Neural-network predictions for possibly hypothetical materials

ML-r2SCAN+rVV10 gives Y4GeBi10Te3 (space group P-3m1) an interband ε_2 at 0.5 eV of 44.6.

ML-r2SCAN predicts that Pt6InZn5Ca (space group Immm) has an interband ε_2 at 0.5 eV of 69.